ML-r2SCAN predicts that the (101) monoclinic BeNa2SiS4 surface (C2/c) has a surface energy γ of 0.3 J/m².

ML-r2SCAN on a learned potential's paths gives vacancy-mediated Co self-diffusion in hexagonal SnCo24Ga24Zn3 (P6/mmm) (path: the easiest) an activation energy for migration of 1.7 eV.